# Output of a DFT surrogate

- La<sub>2</sub>O<sub>2</sub>(SO<sub>4</sub>) (#15): ML-HSE estimated band gap 6.85 eV
- spinel Y<sub>2</sub>ZnS<sub>4</sub>, V<sub>Zn</sub><sup>0</sup> defect, Zn-rich: ML-r2SCAN+rVV10 formation energy 4.26 eV
- amorphous Hf<sub>0.73</sub>In<sub>0.27</sub>O<sub>1.865</sub>: ML-r2SCAN+rVV10 (remark: a learned potential made the glass) density 8.81 g/cm³
- Ni<sub>8</sub>Zn<sub>36</sub>Mg<sub>5</sub> intermetallic (#215): ML-r²SCAN bulk modulus 107 GPa
- W (Im-3m), dilute Ga solute: ML-r²SCAN heat of solution from its element 0.75 eV
- cubic LaH<sub>2</sub>(110) deposited on rhombohedral Ag<sub>3</sub>AsS<sub>3</sub>(11-20): ML-r2SCAN+rVV10 with HSE06 band edges (remark: this method failed a lab check) electron barrier 0.62 eV
- CsKTmScS<sub>4</sub> (#5), (31-1) face: ML-r²SCAN surface energy 0.37 J/m2
- Rb3KSnO4 (P21/c), temperature: 300: ML-r²SCAN mean lattice thermal conductivity with one isotope of each element at 300 K by the Boltzmann equation in r2SCAN 0.70 W/(m K)
- lead magnesium selenide (PbMg<sub>3</sub>Se<sub>4</sub>) (#215): ML-r²SCAN mean linear thermal expansion at 300 K 5.4 ppm/K
- Ca<sub>6</sub>NbW<sub>2</sub>NO<sub>13</sub> (#14), Ca–W antisite pair, charge: 0: ML-r²SCAN energy to exchange two nearby atoms 3.87 eV
- iron lead tin telluride (FePb<sub>11</sub>Sn<sub>4</sub>Te<sub>16</sub>) (#1): ML-HSEsol estimated band gap 0.55 eV
- Mn3Ir (P63/mmc), (0001) surface: ML-RPBE adsorption energy of O by RPBE -1.01 eV